Values estimated by a neural network for real and hypothetical materials (not simulated directly):

ML-r²SCAN run on Sc6BBi2 in Fm-3m, neutral Sc vacancy, Sc-rich finished: energy of formation = 0.67 eV
ML-r²SCAN run on Sc5Ag3 in No. 193, neutral vacant Sc site, Sc-rich regime finished: energy of formation = 1.70 eV
ML-r2SCAN+rVV10 run on Ag3BiSe3 in No. 161, neutral vacant Se site, Se-rich regime finished: energy of formation = 1.55 eV
ML-r2SCAN+rVV10 run on SrRhB in No. 129, neutral vacant Rh site, Rh-rich regime finished: energy of formation = 3.45 eV
ML-r²SCAN run on Mg6GeO8 in No. 225, neutral vacant O site, O-rich regime finished: energy of formation = 6.02 eV
ML-r2SCAN+U run on Cu2RuO5 in No. 74, neutral vacant O site, O-rich regime finished: energy of formation = 0.93 eV
ML-r²SCAN run on Mn3HgN in No. 221, neutral vacant N site, N-rich regime finished: energy of formation = 2.18 eV
ML-r²SCAN run on TiPbO4 in I41md, neutral Pb vacancy, Pb-rich finished: energy of formation = 7.13 eV